A fitted model's guesses for possibly hypothetical materials (not simulated directly).

Q: What does an ML model of a learned potential give for amorphous Si96Ti4 oxide?
A: The density is 2.17 g/cm³.